ML-r²SCAN, quasi-harmonic to first order gives TiCuZn2 in P4/mmm a mean linear thermal expansion at 300 K by r2SCAN of 14.1 10⁻⁶/K.